ML-r2SCAN+U+rVV10 and HSE06 gives Cs3HgBr5 (I4/mcm) a strongest infrared line of 148 cm-1.
ML-r2SCAN meta-GGA predicts that tetragonal Ba2 Cu2 F2 O1 S1 (No. 99) has a strongest infrared line of 274 cm-1.
ML-r2SCAN and HSE06 predicts that triclinic Ca1 F6 Ru1 (No. 2) has a strongest infrared line of 570 cm-1.
ML-r2SCAN+U and HSE06 predicts that La2CoRuO6 (P21/c) has a strongest infrared line of 450 cm-1.
ML-r2SCAN+rVV10 and r2SCAN predicts that monoclinic Mg2 P3 Sr2 (No. 12) has a strongest infrared line of 297 cm-1.
ML-r2SCAN meta-GGA predicts that monoclinic As2 F5 S4 Sb3 Se6 (No. 9) has a strongest infrared line of 387 cm-1.
ML-r2SCAN+rVV10 and r2SCAN gives tetragonal ordered AlSb0.5P0.5 (No. 115) a strongest infrared line of 389 cm-1.
ML-r2SCAN meta-GGA predicts that LuSc(BO3)2 (R-3) has a strongest infrared line of 1225 cm-1.
ML-r2SCAN meta-GGA predicts that tetragonal Lu2 O2 Se2 Sr1 (No. 139) has a strongest infrared line of 404 cm-1.
ML-r2SCAN+rVV10 and r2SCAN predicts that monoclinic Li(C4H4N2)(NO2) (No. 15) has a strongest infrared line of 2664 cm-1.
ML-r2SCAN meta-GGA predicts that BiCuCoSe3 (P212121) has a strongest infrared line of 190 cm-1.
ML-r2SCAN meta-GGA gives triclinic C6 Co1 N6 Sc1 (No. 1) a strongest infrared line of 2067 cm-1.